Rough figures, taken from calculations and perturbed at random

approximate r²SCAN run on ordered zinc-blende InGaAs2 [P-4m2], chlorine hopping between interstitial positions, q=-1 (remark: The lowest form's or the saddle's largest moves, in the smaller cell and then in HSE06, add up to over 0.8 Å, so HSE06's value is less sure) finished: migration barrier (within the (0 0 1) plane) = 0.07 eV
approximate HSE run on monoclinic gallia, carbon–iron defect pair (CO–FeGa) finished: transition level below conduction band (0/-1) = 0.16 eV
approximate r²SCAN run on β-silicon nitride [P63/m], titanium hopping between interstitial positions, q=+2, unpaired electrons: 2 finished: migration barrier (along [0 0 1]) = 0.66 eV
approximate HSE run on gallium(III) phosphide (GaP), cadmium–vacancy defect pair (CdGa–VP) finished: transition level above valence band (0/-1) = 1.49 eV
approximate HSE run on silicon (Si), boron–fluorine defect pair (B_Si–F_i) finished: binding energy (positive if they attract) (Fermi level at the valence band's top) = 0.64 eV
approximate HSE run on HfSiO4 [I41/amd], F on O's site next to La on Hf's site finished: binding energy (positive if they attract) (F_O(+1) + La_Hf(0) → F_O–La_Hf(+1)) = 0.49 eV
approximate HSE run on monoclinic HfO2 [P21/c], S on O's site next to W on Hf's site (remark: a level of S_O–W_Hf may be missing) finished: transition level above valence band (+2/+1) = 2.81 eV
approximate HSE run on 3C-silicon carbide [F-43m], nitrogen–nitrogen defect pair (NC–NC) finished: binding energy (positive if they attract) (N_C(+1) + N_C(+1) → N_C–N_C(+2)) = -0.23 eV